Machine-learning estimates, not calculations

We ran ML-estimated r2SCAN+rVV10 on Pm-3m Ba3SnO(100) on F-43m CuCl(100) (remark: this method failed a lab check: work of separation) and found that its interface separation energy is 1.84 J/m². We ran ML-estimated r2SCAN+rVV10 on CuGaS2(101) (I-42d) covered by LaCd(110) (Pm-3m) (remark: this method failed a lab check: work of separation) and found that its interface separation energy is 1.81 J/m². We ran ML-estimated r2SCAN+rVV10 on HfSiS(001) (P4/nmm) covered by Ru(0001) (P63/mmc) and found that its interface separation energy is 2.01 J/m². When Mg3NF3(100) (Pm-3m) covered by BaS3(100) (P-421m) is calculated with ML-estimated r2SCAN+rVV10, the interface separation energy is 0.44 J/m². When Pbcn BiVO4(010) on Cmc21 Si2N2O(110) is calculated with ML-estimated r2SCAN+rVV10, the interface separation energy is 2.15 J/m². We ran ML-estimated r2SCAN+rVV10 on R-3m BaSiF6(11-20) on P21/m V2O5(001) and found that its interface separation energy is 0.15 J/m². We ran ML-estimated r2SCAN+rVV10 on NaMgF3(001) (Pnma) covered by LaCrO3(001) (Pnma) and found that its interface separation energy is 2.1 J/m². We ran ML-estimated r2SCAN+rVV10 on Au(001)/Si-terminated RuSi(111) (caesium chloride structure) (remark: this method has passed no lab check, and failed one on pairs that react) and found that its work of interfacial separation per unit area is 2.76 J/m².